Crystal & Symmetry & System & Theory & E$_{surf}$ [J/m^2] \\
\hline
Ti$_6$GaMoN$_7$ & P2$_1$/c & (11-2) surface & ML-DFT-PBEsol & 1.4 \\
KMnZnAs$_2$ & P4$_2$/mmc & (001) surface & ML-DFT-r2SCAN & 0.3 \\
LiNa2VS4 & P-42m & (001) surface & ML-DFT-r2SCAN & 0.2 \\
La2OS2 & Pnma & (001) surface & ML-r²SCAN+rVV10 & 0.7 \\
MgHg4S5 & I-4 & (310) surface & ML-r²SCAN+rVV10 & 0.4 \\
La$_5$RhIn$_2$ & I4/mcm & (111) surface & ML-DFT-r2SCAN & 0.8 \\
KAc$_2$Bi$_3$TeS & P4mm & (001) surface & ML-r²SCAN+rVV10 & 0.4 \\
In$_3$Ag$_3$As$_2$IrO$_3$ & C2 & (201) surface & ML-DFT-r2SCAN & 0.6 \\
ordered Mg$_{0.75}$Cd$_{0.25}$Te & P-43m & (210) surface & ML-r²SCAN+rVV10 & 0.6 \\
Lu$_3$TeS$_6$ & P-1 & (10-1) surface & ML-r²SCAN+rVV10 & 0.5 \\
CsY6Mn10S20 & P4/mmm & (102) surface & ML-DFT-r2SCAN & 0.6 \\
Mg3Zn7F20 & P2/m & (011) surface & ML-DFT-r2SCAN & 0.6 \\
Pt$_3$CTe & Pc & (10-1) surface & ML-r²SCAN+rVV10 & 0.8 \\
BeCu$_4$S$_4$ & I4mm & (105) surface & ML-DFT-r2SCAN & 0.5 \\
K$_2$UGeO$_6$ & P-1 & (001) surface & ML-r²SCAN+rVV10 & 0.5 \\
ErAs$_2$Fe$_9$ & R-3m & (11-26) surface & ML-DFT-r2SCAN & 1.8 \\